According to ML-r2SCAN meta-GGA, La6Ir3Pt [R3, no. 146] has a plasma frequency of 2.0 eV.

According to ML-r2SCAN with HSE06 band edges, As vacancy in Cd2SnSiAs4 [I-4] (remark: further charges may be stable) has a (0/+) donor level above the valence band of 0.6 eV.

According to ML-HSE06 + SOC, the interface of InxGa1−xN (x = 0.3125) with AlAs, coherently strained to (10−10)-oriented GaN (remark: this method failed a lab check) has a band offset CBM(AlAs) − CBM(In0.3125Ga0.6875N) of 0.7 eV.

At the ML-r2SCAN meta-GGA level, Li3Sn2C6 [Fmm2, no. 42] shows an intrinsic resistivity at 300 K of 13 micro-ohm cm.

According to ML-r2SCAN+rVV10 with HSE06 band edges, a film of Fddd BaAu2P4(001) on Pca21 PtGeSe(010) has a band offset VBM(BaAu2P4) − VBM(PtGeSe) of 0.2 eV.

According to ML-r2SCAN+rVV10, ScBSe3 [Cc, no. 9] has an isotropic average of the lattice thermal conductivity tensor at room temperature without isotopic disorder (phonon Boltzmann equation, r2SCAN meta-GGA) of 3.2 W m⁻¹ K⁻¹.

At the ML-r2SCAN meta-GGA level, TaGe2 on ZnTe(001) shows an interfacial energy of 1.3 J/m².

At the ML-r2SCAN+rVV10 level, an isolated Zn solute atom in Bi [R-3m, no. 166] shows a solution enthalpy referenced to the pure solute element of 0.9 eV.

At the ML model of a learned potential level, glassy Al0.53Si0.43La0.04O0.91N0.54 shows a mass density (ρ) of 3.1 g/cm3.

According to ML-r2SCAN+rVV10, R-3m NaTmS2(10-11) on an I4/mmm Ba2ZrO4(001) substrate (remark: this method failed a lab check) has an ideal work of separation (W_sep) of 0.6 J/m².

According to ML-r2SCAN meta-GGA, Y6NiRh5 [Cmmm, no. 65] has a formation energy of -0.8 eV per atom.

At the ML model of a dielectric-dependent hybrid + SOC level, the interface of NaSbO3 with LaxBi1−xInO3 (x = 0.5), coherently strained to (001)-oriented NdGaO3 (remark: this method failed a lab check) shows a band offset VBM(NaSbO3) − VBM(La0.5Bi0.5InO3) of -1.7 eV.

According to ML-r2SCAN+rVV10, MoS2 monolayer contacted by AuAl2(111) has an ideal work of separation (unrelaxed) of 0.7 J/m².

According to ML-r2SCAN+rVV10, Ni(001) in contact with SrO(110) (remark: this method failed a lab check) has a separation work of 1.7 J/m².

According to ML-r2SCAN meta-GGA, W3I7 [P21/c, no. 14] has an electron effective mass of 6 m₀.

At the ML-r2SCAN meta-GGA level, Ba24Cr7MoO48 [Cm, no. 8] shows a shear modulus μ of 17 GPa.

At the ML-HSE06 hybrid DFT level, a (010)-oriented surface of C7H12Li2O11S [P-1, no. 2] (from the bulk band edges) shows an ionization potential of 6.2 eV.

At the ML-r2SCAN meta-GGA level, La4GeN3 [P21/m, no. 11] shows a bulk modulus of 86 GPa.

According to ML-r2SCAN with HSE06 band edges, Cr on Zn's site in ZnGeP2 [I-42d] (remark: further charges may be stable) has a (−/0) acceptor level above the valence band of 1.2 eV.

According to ML-r2SCAN with HSE06 band edges, a Pm_Sr center in Sr4Nb2O9 [P63/m, no. 176] (remark: further charges may be stable; 4f levels left out) has a (0/+) donor level above the valence band of 4.3 eV.

According to ML-HSE06 hybrid DFT, a (0001)-oriented surface of CoRhO3 [R-3, no. 148] (from the bulk band edges) has an ionization potential of 5.9 eV.

According to ML-r2SCAN+U, FeMo2SnO6 [R3, no. 146] has a bulk modulus of 124 GPa.

At the ML-r2SCAN+rVV10 level, amorphous Al52Pb27Si18Sr3 oxynitride with 12% N (remark: a learned potential made the glass) shows a mass density (ρ) of 4.7 g/cm3.

At the ML-HSE06 + SOC level, the interface of InAs1−xPx (x = 0.625) with In0.125Al0.625Ga0.25As0.5Sb0.5, coherently strained to (001)-oriented Zn0.375Cd0.625Se (remark: this method failed a lab check) shows a band offset VBM(InAs0.375P0.625) − VBM(In0.125Al0.625Ga0.25As0.5Sb0.5) of -0.4 eV.